Rough figures, taken from calculations and perturbed at random

HfO2 (space group Pca21), Y on Hf's site next to Y on Hf's site | approximate HSE06 hybrid DFT | association energy for neutral defects (> 0 is attractive): 0.22 eV
4H-SiC (space group P63mc), F on C's site next to P on C's site | approximate HSE06 hybrid DFT (remark: F_C–P_C(+4) may not be converged) | trap level Et − Ev (4+/2+): 0.56 eV
hexagonal GaN, Sn-for-Ga substitution paired with a Mn-for-Ga substitution | approximate HSE06 hybrid DFT | association energy for EF at the CBM (> 0 is attractive): 0.45 eV
diamond cubic Si, C interstitial paired with Pt at a substitutional site | approximate HSE06 hybrid DFT (remark: Pt_Si–C_i(0) can rearrange into a lower defect; the host may rearrange around Pt_Si–C_i(0); Pt_Si–C_i can rearrange into a lower defect) | association energy for EF at midgap (> 0 is attractive): 1 eV
Sc2O3 (space group Ia-3), Co migration by the interstitial mechanism, bixbyite, charge +3 | approximate HSE06 hybrid DFT (remark: r2SCAN's barrier changed by -0.30 eV from the smaller supercell to the larger, so it may not be converged in the cell's size; At the highest saddle the closed shell isn't the lowest electronic state; If the spin changes on the way, to 2 unpaired electrons, the barrier in r2SCAN in the smaller cell could be as low as 2.16 eV; If the spin changes on the way, to 4 unpaired electrons, the barrier in r2SCAN could be as low as 2.07 eV; If the spin changes on the way, to 4 unpaired electrons, the barrier in HSE06 could be as low as 1.94 eV) | migration barrier in all three dimensions: 2.51 eV
ordered zinc blende SiGe (space group F-43m), Ru_{i} diffusion, q=0, unpaired electrons: 2 | approximate r2SCAN meta-GGA (remark: The search reached its limit of time before it had tried every likely hop, so a lower path is likelier than usual) | migration barrier in all three dimensions: 1.45 eV
sapphire (Al2O3), Y-for-Al substitution paired with a Si-for-Al substitution | approximate HSE06 hybrid DFT | association energy for Si_{Al}^- + Y_{Al}^0 → (Si_{Al}-Y_{Al})^- (> 0 is attractive): 0.87 eV
rhombohedral AlLaO3 (space group R-3c), O-site vacancy paired with a La-site vacancy | approximate HSE06 hybrid DFT | association energy for V_{La}^2- + V_{O}^2+ → (V_{La}-V_{O})^0 (> 0 is attractive): 1 eV
NiSi2 (space group Fm-3m), Mg migration by the vacancy mechanism, fluorite-type, on Ni's site, paired with a vacancy of Ni | approximate r2SCAN meta-GGA (remark: In r2SCAN the search met a form with two or more host atoms on other elements' sites, 2.6 eV under the path's top; The r2SCAN search in 96 sites also met a path whose top is at only about 3.5 eV) | migration barrier in all three dimensions: 3.91 eV
diamond-cubic Ge (space group Fd-3m), S at a substitutional site paired with In at a substitutional site | approximate HSE06 hybrid DFT (remark: a level of In_Ge–S_Ge(-1) may be missing) | association energy for EF at the CBM (> 0 is attractive): 0.95 eV
ZrHfO4 (space group Pc), Ga-for-Hf substitution paired with a C-for-O substitution, ordered alloy | approximate HSE06 hybrid DFT | association energy for C_{O}^2- + Ga_{Hf}^- → (C_{O}-Ga_{Hf})^3- (> 0 is attractive): 0.11 eV
InP (space group F-43m), Be migration by the interstitial mechanism, zinc-blende, charge +2 | approximate r2SCAN meta-GGA | migration barrier in all three dimensions: 1.32 eV